crystal & space group & system & method & remark & result \\
\hline
Ta$_{3}$Ag deposited on a-ZrO$_{2}$ & - & - & ML-DFT (r2SCAN) & a learned potential made the glass; this method failed a lab check & effective work function 3.90 eV \\
ZrNbGa4 & Cmcm & - & ML-DFT (r2SCAN) & - & estimated band gap 0.00 eV \\
NaAcYZrO$_{5}$Cl & P4/nmm & (104) surface & ML-r2SCAN+rVV10 & - & surface energy 0.98 J/m2 \\
TlCoPO$_{4}$ & P2$_{1}$ & - & ML-r2SCANh & without LO-TO splitting & highest zone-center phonon 1145 cm-1 \\
intermetallic Fe$_{12}$Cu$_{6}$Ga & R$\bar{3}$ & - & ML-DFT (r2SCAN) & - & shear modulus 58 GPa \\
crystalline Zr$_{3}$HfC$_{4}$ deposited on a-SiO$_{2}$ & - & - & ML-DFT (r2SCAN) & a learned potential made the glass; this method failed a lab check & effective work function 4.26 eV \\
LaRuSi$_{2}$ (lanthanum ruthenium silicide) & P2$_{1}$/m & (100) surface & ML-DFT (r2SCAN) & - & work function 2.65 eV \\
melt-quenched amorphous Nb$_{0.71}$Al$_{0.23}$Ti$_{0.06}$O$_{2.24}$ & - & - & ML-r2SCAN with HSE06's shift & a learned potential made the glass; this method failed a lab check & estimated Tauc gap 4.24 eV \\
ScPdSb (scandium palladium antimonide) & F$\bar{4}$3m & substitutional titanium impurity at the antimony site & ML-r2SCAN with HSE06 band edges & further charges may be stable & transition level above valence band (0/-1) 0.10 eV \\
Sn$_{2}$O (tin oxide) & P$\bar{3}$m1 & - & ML-optB86b-vdW & - & formation energy -0.73 eV/atom \\
a-SrHfO$_{3}$ on top of 4H-SiC & - & - & ML-r2SCAN with hybrid band edges & a learned potential made the glass; this method failed a lab check & electron barrier 0.20 eV \\
melt-quenched amorphous Si$_{0.51}$Al$_{0.35}$Sr$_{0.07}$La$_{0.07}$O$_{1.72}$ & - & - & an ML model of a learned potential & - & density 2.88 g/cm³ \\